In place of calculations or measurements, all entries below give a machine-learned model's estimate of what the named method would yield. Some random noise has been added.

Estimated binding energy (positive if they attract) (between neutral defects) for H on O's site next to Y on Ce's site in ceria (CeO2) (Fm-3m) (ML-predicted DFT-HSE06): 0.13 eV.
At the ML-predicted DFT-r2SCAN level, the relaxed separation energy per unit area for Cr(110) on VSi-ended A15-type V<sub>3</sub>Si(001) with Mn at 3.8 atoms per nm² trapped beneath the film (remark: not checked against measurements) is about 4.8 J m⁻².
At the ML-predicted DFT-HSE06 level, the pairing energy for neutral pair from neutral constituents (> 0 is attractive) for a defect pair of substitutional P on the O site and interstitial Ta in rutile stannic oxide is about 3.0 eV.
Q: What is the ML-predicted DFT-HSE06 binding energy of the complex (energy cost of separating the pair) for neutral defects for interstitial H next to interstitial Mo in cubic Y2O3 (Ia-3)? A: about 2.0 eV.
System: the Nb interstitial at the Mg/Ge(001) interface (remark: an idealized interface); functional: ML-predicted DFT-r2SCAN; dopant segregation energy (best interface site relative to the semiconductor interior, negative if the interface is preferred): -1.7 eV.
Entry for Be on Ga's site next to interstitial Al in zinc-blende GaP (F-43m): ML-predicted DFT-HSE06 binding energy (neutral pair from neutral constituents, positive if bound) = about 2.20 eV.
Based on ML-predicted DFT-r2SCAN, the dopant segregation energy (best interface site relative to the semiconductor interior, negative if the interface is preferred) for As on a host lattice site at the SiGe(001) face beneath a layer of Mo (remark: an idealized interface) is estimated at -0.9 eV.
Evaluating the relaxed work of separation (cost per unit area of detaching the film, with the impurity on the more favourable face) for the Sb(0001)-on-bixbyite-type Sc<sub>2</sub>O<sub>3</sub>(110) interface carrying 2.9e14 atoms/cm² of Cl (remark: this method failed a lab check: a work of adhesion's change between two substrates) with ML-predicted r2SCAN+rVV10 gives 0.5 J m⁻².
For a film of Al(111) on CrB-type TaB(111) with B at an areal density of 3.1 nm^-2 at the interface (remark: this method has passed no lab check, and failed one on pairs that react), we find the ML-predicted r2SCAN+rVV10 relaxed separation work (lower of the values for leaving the impurity on the film or on the substrate) to be 3.2 J m⁻².
The stepwise interstitial binding energy that ML-predicted DFT-HSE06 assigns to the vacancy-centred Sb2V cluster in Si-I after capturing an extra H atom between lattice sites (remark: all defects neutral) is about 2.5 eV.
ML-predicted DFT-r2SCAN puts the film-substrate work of separation (including relaxation, with the impurity remaining on the surface where it is more stable) for a layer of Mo(110) on a substrate of Mo-ended CuAl2-type Mo<sub>2</sub>B(001) with 1.5e15 P atoms per square centimetre sandwiched between them (remark: not checked against measurements) at 2.98 J m⁻².
Entry for Ta(110) deposited over a sheet density of 9.2e14 N atoms per cm² on rock salt-type MgO(110) (remark: this method failed a lab check: a work of adhesion's change between two substrates): ML-predicted r2SCAN+rVV10 film-substrate work of separation (including relaxation, with the impurity remaining on the surface where it is more stable) = about 1.5 J m⁻².
